# Properties predicted by machine learning for known or invented materials (not calculations)

ZrRu<sub>2</sub> in contact with c-BN(110)
functional: ML-r2SCAN with HSE06 band edges
remark: this method failed a lab check
electron barrier: 2.90 eV

Ru(0001) on MgF2(101) (rutile structure)
functional: ML-r2SCAN+rVV10 with HSE06 band edges
electron barrier: 3.40 eV

Ga2ZrO5 (F222)
functional: ML-DFT (r2SCAN)
predicted band gap: 3.69 eV

HfNb/amorphous HfSiO<sub>4</sub> interface
functional: ML-DFT (r2SCAN)
remark: a learned potential made the glass
unrelaxed work of separation: 2.75 J/m²

orthorhombic AgRbSe<sub>4</sub> (P2<sub>1</sub>2<sub>1</sub>2<sub>1</sub>, #19), Br-on-Se substitution (Br<sub>Se</sub>)
functional: ML-hybrid DFT (HSE06)
remark: further charges may be stable
transition level above valence band (0/-1): 1.00 eV

Sn-doped Mo at 400 K
functional: ML-DFT (r2SCAN)
free energy of segregation to grain boundaries: -0.95 eV

LaMgMnSnO6 (Pc)
functional: ML-r2SCAN+U
hole mass: 4.4 m_e

tetragonal AgCu<sub>2</sub>TaTe<sub>4</sub> (P-42m, #111), at 300 K
functional: ML-DFT (r2SCAN)
isotopically pure lattice thermal conductivity: 3.5 W/(m K)

hexagonal BaCd<sub>4</sub>Ce (P6/mmm, #191)
functional: ML-DFT (r2SCAN)
formation energy: -0.34 eV/atom

triclinic Lu<sub>3</sub>O<sub>24</sub>SbSiV<sub>7</sub> (P1, #1)
functional: ML-hybrid DFT (HSE06)
predicted band gap: 2.47 eV

CsRbTbB3N2O12 (P-1)
functional: ML-DFT (r2SCAN)
mean electron effective mass: 9.0 m_e

triclinic As<sub>2</sub>BCs<sub>2</sub>InTe(001) surface (P-1, #2)
functional: ML-r2SCAN+rVV10
surface energy: 0.20 J/m2

Ge2TeSe (Pm), interstitial H
functional: an ML model of the study of a defect (r2SCAN+rVV10, against HSE06's band edges)
remark: further charges may be stable
defect's formation energy in mid-gap, under the growth that favours it: 1.33 eV

orthorhombic Al<sub>2</sub>As<sub>3</sub>In (Cmc2<sub>1</sub>, #36), Al vacancy (V<sub>Al</sub>) diffusion, ion charge: 2, path: the easiest
functional: ML-HSE06 on a learned potential's paths
migration barrier: 1.76 eV

tetragonal GaHfPd<sub>2</sub>(111) surface (P4/mmm, #123)
functional: ML-DFT (r2SCAN)
work function: 4.40 eV

Ca(001) on LaB6(111) (calcium hexaboride structure)
functional: ML-r2SCAN+rVV10
remark: this method failed a lab check
work of separation: 1.38 J/m²

SrSn0.25Ti0.75O3/SrTi0.25Ge0.75O3 on LSAT(001)
functional: an ML model of a dielectric-dependent hybrid+SOC
remark: this method failed a lab check
electron barrier from the first layer into the second: 0.55 eV

RaNpF6 (Fm-3m)
functional: ML-DFT (r2SCAN)
predicted band gap: 2.08 eV

film of Be(0001) on GeO<sub>2</sub>(101) (rutile structure)
functional: ML-r2SCAN+rVV10 with HSE06 band edges
electron barrier: 0.29 eV

Cu2HgSiTe3S (Cm), C on S's site, in the growth that favours it most
functional: ML-r2SCAN+rVV10 with HSE06 band edges
remark: further charges may be stable
formation energy with Fermi level in mid gap: 3.23 eV

film of Ag(001) on TaC(110) (rock salt structure)
functional: ML-r2SCAN+rVV10
remark: this method failed a lab check
work of separation: 2.54 J/m²

a-GeSiSeS (atomic ratio Ge:Si:Se:S = 11:17:23:49)
functional: ML-hybrid DFT (HSE06)
remark: a learned potential made the glass
predicted gap without tail states: 3.04 eV

rhombohedral Al<sub>2</sub>O<sub>3</sub> (R-3c, #167), Co-on-Al substitution (Co<sub>Al</sub>)
functional: ML-r2SCAN with HSE06 band edges
remark: further charges may be stable
transition level above valence band (0/-1): 3.73 eV

P-62m TaN(10-10) on P63/mmc BaNiO3(10-10)
functional: ML-r2SCAN+rVV10 with HSE06 band edges
remark: this method failed a lab check
electron barrier: 0.45 eV